Learned estimates of DFT results for possibly hypothetical materials (not simulated directly):

We ran ML-DFT (r2SCAN) on La6FeSn4Pd8Au4 (I4mm) (remark: without LO-TO splitting) and found that its highest zone-center phonon frequency is 194 cm-1.
We ran ML-HSE06+D3 on RbAu(SO4)2 (P-1) and found that its estimated band gap is 3.40 eV.
When Er$_{3}$Sc$_{3}$ZnNi$_{5}$ (No. 123) is calculated with ML-DFT (r2SCAN), the bulk modulus is 95 GPa.
We ran ML-r2SCAN with HSE06 band edges on a Tm dopant on a Ba site (Tm$_\text{Ba}$) in BaZnF$_{4}$ (No. 36) (growth conditions most conducive to defect formation) (remark: further charges may be stable) and found that its formation energy with Fermi level in mid gap is 0.24 eV.